Approximate values: calculated results with some random noise added.

For the NbSe2/ML ZrSe2 contact, the unrelaxed work of adhesion expected from approximate r²SCAN+rVV10 is 0.07 J m-2.
Using approximate r²SCAN+rVV10, we find that the work of separation W_sep for InGaP2(100) [zincblende (110)] on Al2TiO5(010) is about 0.33 J m-2.
The approximate HSE06 with spin–orbit coupling ΔEc (GaAs relative to AlAs0.6875Sb0.3125) for the junction between AlSb0.3125As0.6875 and GaAs, strained to GaAs (001) is about 0.2 eV.
For Si0.5Ge0.5 on Ge(001) with a substitutional Tl impurity (Ge or Si site) at the interface (1.55·10¹⁴ at./cm²) (remark: the alloy is an ordered stand-in), the energy at the substitutional site in the second Ge atomic layer relative to the main interface site at the approximate HSE06 hybrid DFT level of theory is 0.01 eV.
With the approximate r²SCAN+rVV10 with HSE06 band edges functional, the ΔEc (BaAgP relative to BaZnOS) for BaAgP(10-10) grown on BaZnOS(010) works out to -0.05 eV.
